1. InS(010) with a SrY2O4(100) overlayer: ML-r2SCAN+rVV10 (remark: this method failed a lab check) interfacial work of separation 0.77 J/m^2
2. InNbO4(010) with an YRh2(111) overlayer: ML-r2SCAN+rVV10 (remark: this method failed a lab check) interfacial work of separation 2.63 J/m^2
3. LaCuOS(102) with a SiC(110) (F-43m) overlayer: ML-r2SCAN+rVV10 (remark: this method failed a lab check) interfacial work of separation 1.72 J/m^2
4. YPO4(100) with a tetragonal YSi2(103) overlayer: ML-r2SCAN+rVV10 (remark: this method failed a lab check) interfacial work of separation 0.73 J/m^2
5. CdZnTe2(001) [zincblende (100)] with an YH2(111) overlayer: ML-r2SCAN+rVV10 (remark: this method failed a lab check) interfacial work of separation 0.91 J/m^2
6. BaAu2O4(110) with a cubic ZnS(110) overlayer: ML-r2SCAN+rVV10 (remark: this method failed a lab check) interfacial work of separation 1.29 J/m^2
7. Au(111) with a TaSb2(20-1) overlayer: ML-r2SCAN+rVV10 (remark: this method failed a lab check) interfacial work of separation 1.67 J/m^2
8. Cu2GeTe3(010) with a TlBr(110) overlayer: ML-r2SCAN+rVV10 (remark: this method failed a lab check) interfacial work of separation 0.36 J/m^2